RbAgHfTe3 (space group P21/m); ML-r2SCAN meta-GGA; estimated electronic band gap: 0.50 eV
CaZn3Cu20Sn3 (space group R-3); ML-r2SCAN meta-GGA; estimated electronic band gap: 0.00 eV
KAlTeS (space group C2); ML-r2SCAN meta-GGA; estimated electronic band gap: 3.16 eV
Ca3La3Ga12Ni4Ir2 (space group P1); ML-r2SCAN+rVV10; estimated electronic band gap: 0.00 eV